Every entry in this file is a machine-learned estimate of what the listed functional would return, not a calculated or measured result. Some random noise has been added.

Question: For one Ag atom in an interstitial position at the interface that silicon(110) forms with gallium (remark: an idealized interface), what is the segregation energy (negative when the best interface site is more stable than a site inside the semiconductor) in surrogate DFT (r2SCAN)? Answer: about -2.5 eV.
Density functional theory with surrogate DFT (r2SCAN) puts the interface segregation energy (referenced to the dopant inside the semiconductor, negative if the best interface site attracts it) for a single Pt interstitial at the PdGa/silicon(111) interface (remark: an idealized interface) at -1.5 eV.
Method: surrogate DFT (r2SCAN); property: segregation energy per atom (most stable interface position minus a position inside the semiconductor); structure: strontium monosilicide on germanium(001) with a single Mo interstitial at the interface (remark: an idealized interface); value: -2.3 eV.
The surrogate DFT (r2SCAN) functional places the segregation energy (negative when the best interface site is more stable than a site inside the semiconductor) for the O_i defect at the gallium/silicon(110) interface (remark: an idealized interface) at about -0.6 eV.
In the surrogate DFT (r2SCAN) description of the Be-on-Si substitution placed at the chromium monogermanide-on-silicon(111) interface (remark: an idealized interface), the solute segregation energy (energy with the dopant at its preferred interface site less that with it in the semiconductor) is -2.5 eV.
Going by surrogate DFT (r2SCAN), the dopant segregation energy (best interface site relative to the semiconductor interior, negative if the interface is preferred) for the silver (fcc)/germanium(001) heterointerface hosting a single Mg atom replacing Ge (remark: an idealized interface) should be about -1.46 eV.
Turning to an interstitial Cu atom at the germanium(110) face beneath a layer of zirconium monosilicide (remark: an idealized interface), the surrogate DFT (r2SCAN) segregation energy (final minus initial energy as the dopant leaves the semiconductor interior for the best interface site) amounts to -1.5 eV.
The surrogate DFT (r2SCAN) data give the segregation energy for the Mn_i defect located at the silicon(110)/Er3Si5 (AlB2 type with ordered vacancies) boundary (remark: an idealized interface) as -2.1 eV.
The table lists the surrogate DFT (r2SCAN) dopant segregation energy (best interface site relative to the semiconductor interior, negative if the interface is preferred) for the Sb_Ge substitutional defect at the interface of dimolybdenum nitride on germanium(001) (remark: an idealized interface) as -0.8 eV.
For interstitial Li at the Yb3Ge5/silicon(111) interface (remark: an idealized interface), surrogate DFT (r2SCAN) gives the best-site segregation energy (interface minus semiconductor interior) as about -0.1 eV.
This section concerns the Ta2Ni/silicon(001) interface with the Bi_Si substitutional defect (remark: an idealized interface), whose dopant segregation energy (best interface site relative to the semiconductor interior, negative if the interface is preferred) in surrogate DFT (r2SCAN) is -0.34 eV.
With surrogate DFT (r2SCAN), the segregation energy per atom (most stable interface position minus a position inside the semiconductor) for an extra Mn atom between lattice sites at the HfRu (relaxed from COD 1538250)/silicon(001) interface (remark: an idealized interface) is about -2.0 eV.
